Task: estimate the ML-r²SCAN+rVV10 result for monoclinic RbTlCdSe3 (Cc) (300 K).
Answer: phonon thermal conductivity of the isotopically pure crystal 0.41 W/m-K